A fitted model's guesses for real and hypothetical materials (not first-principles results):

We ran ML-r2SCAN+rVV10 on amorphous Hf0.67Mg0.21Si0.12O1.79 (remark: a learned potential made the glass) and found that its density is 7.7 g cm⁻³.
We ran ML-r2SCAN+rVV10 on amorphous La37Mo31Zn24Sc8 oxide (remark: a learned potential made the glass) and found that its density is 5.9 g cm⁻³.
When amorphous Sn60Al40 oxynitride with 59% N is calculated with ML-r2SCAN+rVV10 (remark: a learned potential made the glass), the density is 5.4 g cm⁻³.
We ran ML-r2SCAN+rVV10 on amorphous Al55Zr45 oxynitride with 26% N (remark: a learned potential made the glass) and found that its density is 4.4 g cm⁻³.